Machine-learning estimates, not calculations

formula; symmetry; case; method; remark; result
SiC; F-43m; copper migration by the interstitial mechanism, 3C, charge +2; ML-HSE06; -; migration energy 2.01 eV
monoclinic HfO2; -; Al_Hf substitutional defect immediately neighbouring substitutional P on the O site; surrogate HSE06; shallow levels aren't counted; ε(+6/+4) referenced to the valence band edge 1.21 eV
alpha-Al2O3; -; As on O's site next to Mg on Al's site; surrogate HSE06; -; binding energy (Fermi level at the conduction band's bottom) -0.65 eV
wurtzite GaN; P63mc; Sn_Ga substitutional defect in the first coordination shell of Lu occupying one Ga site; estimated HSE06; -; defect-pair binding energy for Lu_Ga(0) + Sn_Ga(+1) → Lu_Ga–Sn_Ga(+1) -0.03 eV